- PbHf₀.₂₅Ti₀.₇₅O₃/LaAlO₃ heterostructure (substrate: LaAlO₃(001)): an ML model of a dielectric-dependent hybrid+SOC (remark: this method failed a lab check) conduction band offset (LaAlO₃ relative to PbHf₀.₂₅Ti₀.₇₅O₃) 2.03 eV
- tetragonal TaTi₃SiSnW₈ (space group P4/nmm, #129): ML-DFT-r2SCAN ħω_p 3.76 eV